formula & theory & remark & electron barrier height [eV] \\
\hline
P63/mmc C(0001) on P4/nmm PrOBr(001) & ML-r2SCAN+rVV10 with HSE06 band edges & this method failed a lab check; 4f levels left out & 2.0 \\
Cmcm BaPd(010) on Pm-3m Ca3SnO(110) & ML-r2SCAN+rVV10 with HSE06 band edges & this method failed a lab check & 0.4 \\
Cmcm FeAl$_{6}$(001) on a Pnma CaSnO$_{3}$(001) substrate, coincidence cell 2 & ML-r2SCAN+rVV10 with HSE06 band edges & this method failed a lab check & 0.0 \\
P4$_{2}$/mnm TaO$_{2}$(100) on a Cmc2$_{1}$ HfGeTe$_{4}$(010) substrate & ML-r2SCAN+rVV10 with HSE06 band edges & this method failed a lab check & 0.4 \\
R$\bar{3}$m PtCoO$_{2}$(11$\bar{2}$0) on a P4$_{2}$/mnm SnO$_{2}$(110) substrate, coincidence cell 2 & ML-r2SCAN+rVV10 with HSE06 band edges & this method failed a lab check & 0.0 \\
I4/mcm Mo5Si3(100) on F-43m ZnS(110) & ML-r2SCAN+rVV10 with HSE06 band edges & this method failed a lab check & 1.4 \\
P6$_{3}$/mmc Re(0001) on an I$\bar{4}$2d SiO$_{2}$(110) substrate & ML-r2SCAN+rVV10 with HSE06 band edges & this method failed a lab check & 3.3 \\
Pm$\bar{3}$m Cu$_{3}$Au(100) on an I4/mmm Rb$_{2}$CaH$_{4}$(001) substrate & ML-r2SCAN+rVV10 with HSE06 band edges & this method failed a lab check & 0.7 \\
P6$_{2}$22 NbSi$_{2}$(0001) on a Pbcn AlTaO$_{4}$(010) substrate & ML-r2SCAN+rVV10 with HSE06 band edges & this method failed a lab check & 0.8 \\
Pm$\bar{3}$m HoRh(110) on a R$\bar{3}$m Bi$_{2}$Te$_{3}$(0001) substrate & ML-r2SCAN+rVV10 with HSE06 band edges & this method failed a lab check; 4f levels left out & -0.7 \\
Fm$\bar{3}$m Cu(100) on a Pnma MoO$_{3}$(100) substrate & ML-r2SCAN+rVV10 with HSE06 band edges & this method failed a lab check & 0.2 \\
Im$\bar{3}$m Cr(100) on a P4$_{2}$/mnm MnF$_{2}$(100) substrate & ML-r2SCAN+rVV10 with HSE06 band edges & this method failed a lab check & 2.2 \\